orthorhombic AlInN2(110) [wurtzite (10-10)] with a cubic HoTl(100) overlayer was studied in ML-r2SCAN+rVV10 with HSE06 band edges (remark: this method failed a lab check; 4f levels left out), where its electron barrier equals 0.24 eV.
Within ML-r²SCAN, Zr in Mo at 700 K is found to have a free energy of segregation to grain boundaries of -0.61 eV.
the Si1−xGex (x = 0.4375)/In0.25Al0.75As0.75P0.25 heterojunction on GaAs(001) was studied in ML-HSE06 with spin–orbit coupling (remark: this method failed a lab check), where its hole barrier from the first layer into the second equals 0.62 eV.
monolayer HfSe2 on Au(110) was studied in ML-r2SCAN+rVV10 with HSE06 band edges (remark: this method failed a lab check), where its electron barrier equals 0.23 eV.
Within ML-r²SCAN, a (1 0 0) slab of RuMn5 [Cm] is found to have a work function of 3.90 eV.
A sodium substitutional on barium (Na_Ba) in Ba2Ge [Pnma] was studied in ML-DD-RSH-CAM (remark: further charges may be stable), where its transition level above valence band (0/-1) equals 0.00 eV.
the In0.75Al0.25P0.9375Sb0.0625/InxAl1−xP (x = 0.375) heterojunction on GaAs(001) was studied in ML-HSE06 with spin–orbit coupling (remark: this method failed a lab check), where its hole barrier from the first layer into the second equals 0.54 eV.
A (1 1 4) slab of Cu4Lu3Ge4 [Immm] was studied in ML-r²SCAN, where its work function equals 4.13 eV.
Al(100)/1L-HfS2 was studied in ML-r2SCAN+rVV10 with HSE06 band edges (remark: this method failed a lab check), where its electron barrier equals 0.31 eV.
BiBa3As [P-1] was studied in ML-r2SCAN+rVV10, where its estimated band gap equals 0.73 eV.
Within ML-r²SCAN, a neutral Mg vacancy in K3Mg2NpS6 [C2/m] (Mg-rich) is found to have a formation energy of 5.24 eV.
a Ba3Ti electrode on a-Al2O3 was studied in ML-r²SCAN (remark: a learned potential made the glass), where its unrelaxed work of separation equals 2.59 J/m².